# Approximate values from a learned model for possibly hypothetical materials (not calculations)

ML-DFT-r2SCAN run on half-Heusler AlLiSi finished: polaron binding energy for holes = 7.8 meV